MgGeWO6 (#163) by ML-r2SCAN+U → electron effective mass 1.03 electron masses
Sr4PTe2Br (I4/mmm) by ML-r2SCAN+rVV10 → electron effective mass 0.40 electron masses